# A fitted model's guesses for real and hypothetical materials (not simulated directly)

formula  space group  case  functional  remark  result
RbErS$_2$ (10$\bar{1}$4) covered by ZnTe (110)  -  -  ML-r2SCAN+rVV10  this method failed a lab check  work of separation 0.38 J/m²
SrLa$_3$Si$_4$  Pm$\bar{3}$m  -  ML-r2SCAN  -  mean linear thermal expansion at 300 K 11.2 ppm/K
amorphous Si53Al34Ca13 oxynitride with 6% N  -  -  ML-r2SCAN+rVV10  a learned potential made the glass  Young's modulus 90 GPa
C$_6$H$_{16}$Cl$_4$N$_2$Pb  P2$_1$/c  -  ML-r2SCAN+rVV10  -  hole mass 0.61 m_e
LaScO$_3$ (001) (orthorhombic perovskite structure) with a Cu (111) overlayer  -  -  ML-r2SCAN+rVV10 with HSE06 band edges  -  electron barrier 2.49 eV
ScTaO4  Pnc2  -  ML-r2SCAN  -  mean electron effective mass 1.88 electron masses
PdGe on an AlN (0001) substrate  -  -  ML-r2SCAN with HSE06 band edges  this method failed a lab check  electron barrier 2.67 eV
fcc aluminum  -  P in dilute solid solution  ML-r2SCAN  -  heat of solution from its element 0.69 eV
Sr$_3$BiN (110) covered by Mo (110)  -  -  ML-r2SCAN+rVV10  this method failed a lab check  work of separation 1.06 J/m²
Ca$_2$Mn$_9$VCo$_2$C$_5$  P4/mmm  (1 1 0)-oriented surface  ML-PBEsol  -  work function 3.70 eV
WCu$_2$  Cmcm  (1 0 0)-oriented surface  ML-r2SCAN  -  work function 4.70 eV
ordered Mg$_{0.5}$Cd$_{0.5}$Te  Cm  -  ML-r2SCAN and r2SCAN+rVV10  -  static dielectric constant 8.6